Estimated by a model fitted to DFT

1. β-Ga2O3 (C2/m, #12), Ca_Ga-As_Ga pair: ML-estimated HSE06 complex binding energy for As_Ga^•• + Ca_Ga′ → (As_Ga-Ca_Ga)^• (positive if bound) 1.06 eV
2. wurtzite GaN, Hf_Ga-Al_Ga pair: surrogate HSE06 complex binding energy for Fermi level in the middle of the gap (positive if bound) 0.02 eV
3. 4H-SiC, Sc_Si-Ni_C pair: surrogate HSE06 complex binding energy for Ni_C^•• + Sc_Si^× + h⁺ → (Ni_C-Sc_Si)^••• (positive if bound) 1.76 eV
4. bixbyite In2O3 (Ia-3), Y on In's site next to interstitial O: ML-estimated HSE06 complex binding energy for Y_In^× + O_i^• → (Y_In-O_i)^• (positive if bound) 0.42 eV
5. hafnon (HfSiO4), W_Si-Nb_Si pair: estimated HSE06 complex binding energy for Nb_Si′ + W_Si′′ → (Nb_Si-W_Si)′′′ (positive if bound) 0.44 eV
6. HfO2 (Pca21), As on Hf's site next to N on O's site: ML-HSE06 complex binding energy for Fermi level at the host's own trapped hole's level (positive if bound) 0.21 eV
7. 2H-AlN, Sb_Al-Mn_Al pair: ML-HSE06 complex binding energy for Mn_Al′ + Sb_Al^× → (Mn_Al-Sb_Al)′ (positive if bound) 0.3 eV
8. hexagonal La2O3, Ga_O-Al_La pair: ML-estimated HSE06 complex binding energy for neutral defects (positive if bound) 1.43 eV
9. wurtzite ZnO, O_i-Li_i pair: ML-estimated HSE06 complex binding energy for Li_i^• + O_i^× → (Li_i-O_i)^• (positive if bound) 0.26 eV
10. diamond-cubic Ge, Se_Ge-Sb_Ge pair: surrogate HSE06 complex binding energy for Fermi level at the conduction band minimum (positive if bound) 0.34 eV
11. C (Fd-3m, #227), Li_i-Ge_C pair: estimated HSE06 complex binding energy for neutral defects (positive if bound) 0.67 eV
12. α-quartz SiO2 (P3221, #154), Li_Si-B_Si pair: surrogate HSE06 complex binding energy for Fermi level in the middle of the gap (positive if bound) 0.01 eV
13. monoclinic ZrO2, Mn_i-Ga_Zr pair: surrogate HSE06 complex binding energy for Ga_Zr′ + Mn_i^•• → (Ga_Zr-Mn_i)^• (positive if bound) 1.25 eV
14. alpha-quartz GeO2 (P3121, #152), V_O-Mo_Ge pair: ML-predicted HSE06 complex binding energy for Mo_Ge^• + V_O^× → (Mo_Ge-V_O)^• (positive if bound) 0.84 eV
15. ZB GaAs, Se_As-Ge_Ga pair: estimated HSE06 complex binding energy for Ge_Ga^• + Se_As^• + 2 e⁻ → (Ge_Ga-Se_As)^× (positive if bound) 0.07 eV
16. MgO (Fm-3m, #225), Cu_i-V_O pair: estimated HSE06 complex binding energy for neutral defects (positive if bound) 1.78 eV
17. diamond cubic Si (Fd-3m, #227), Fe_i-C_i pair: estimated HSE06 complex binding energy for Fermi level at the valence band maximum (positive if bound) 0.76 eV
18. alpha-Al2O3, Zr_Al-S_O pair: ML-HSE06 complex binding energy for Fermi level at the valence band maximum (positive if bound) -1.08 eV
19. cubic ZnTe, Mn_i-Cl_Te pair: ML-HSE06 complex binding energy for Cl_Te′ + Mn_i^• → (Cl_Te-Mn_i)^× (positive if bound) 1.17 eV
20. rhombohedral LaAlO3 (R-3c), As on Al's site next to Fe on Al's site: ML-predicted HSE06 complex binding energy for neutral defects (positive if bound) 0.15 eV
21. InGaZnO4 (P2/m, #10), V_Zn-As_O pair, ordered arrangement of the alloy atoms: ML-predicted HSE06 complex binding energy for As_O^• + V_Zn^• → (As_O-V_Zn)^•• (positive if bound) 5.22 eV
22. h-BN, Fe_B-Al_B pair: ML-HSE06 complex binding energy for Fermi level at the valence band maximum (positive if bound) 0.5 eV
23. wurtzite BeO, H_i-Hf_Be pair: surrogate HSE06 complex binding energy for Hf_Be′′ + H_i′ → (Hf_Be-H_i)′′′ (positive if bound) 0.26 eV
24. zinc-blende CdTe (F-43m, #216), O_i-Ti_Cd pair: estimated HSE06 complex binding energy for neutral defects (positive if bound) 0.33 eV
25. zinc-blende ZnS (F-43m, #216), In_Zn-C_S pair: ML-estimated HSE06 complex binding energy for Fermi level at the conduction band minimum (positive if bound) 1.32 eV
26. antiferrodistortive SrTiO3, W_Ti-Cl_O pair: ML-predicted HSE06 complex binding energy for Cl_O^• + W_Ti^• → (Cl_O-W_Ti)^•• (positive if bound) -0.19 eV
27. β-Si3N4, V_Si-Sn_Si pair: ML-HSE06 complex binding energy for Fermi level at the valence band maximum (positive if bound) 1.29 eV
28. tetragonal rutile SnO2, P_O-Al_Sn pair: ML-estimated HSE06 complex binding energy for Al_Sn^× + P_O^••••• → (Al_Sn-P_O)^••••• (positive if bound) 2.97 eV